Please note that all values here are machine-learned estimates of the indicated method's results, not actual calculations or measurements. Some random noise has been added.

The ML-estimated HSE06 hybrid DFT number for the binding energy (positive if they attract) (between neutral defects) of B on Ge's site next to Zr on Ge's site in zinc-blende SiGe (F-43m, an ordered alloy) is 0.36 eV.
The ML-estimated HSE06 hybrid DFT prediction for the total binding energy (energy released on assembling the neutral cluster from isolated neutral defects) of a single SZn2V defect in Ge is about 4.3 eV.
For a substitutional Nb atom neighboring a substitutional vanadium atom in diamond-cubic germanium, ML-estimated HSE06 hybrid DFT gives the binding energy Eb (neutral pair from neutral constituents, > 0 is attractive) as 1.3 eV.
Our ML-estimated HSE06 hybrid DFT estimate of the interstitial trapping energy for interstitial N trapped by a vacancy with three Zn on neighbouring lattice sites in Ge (remark: all defects neutral) is about 3.43 eV.
The ML-estimated HSE06 hybrid DFT binding energy (positive if they attract) (between neutral defects) for interstitial S next to interstitial Ti in diamond-cubic Ge (Fd-3m) is 1.1 eV.
ML-estimated HSE06 hybrid DFT | the Sc_Ge-Fe_Ge complex in zinc blende Si0.5Ge0.5 (ordered alloy) | binding energy (positive if they attract) (between neutral defects) | about 1.21 eV
With exchange and correlation described by ML-estimated HSE06 hybrid DFT, the neutral-interstitial binding energy for the defect in silicon-I made by adding an interstitial B atom to the vacancy-centred Bi3V cluster is 4.13 eV.
Density functional theory with ML-estimated HSE06 hybrid DFT puts the interstitial-to-cluster binding energy for a single Zn4V defect in diamond cubic Si (Fd-3m) with an interstitial Fe atom attached (remark: all defects neutral) at 2.4 eV.
The short answer is that the ML-estimated HSE06 hybrid DFT total cluster binding energy for the dopant-decorated vacancy PBe3V in germanium (remark: all defects neutral) is 3.60 eV.
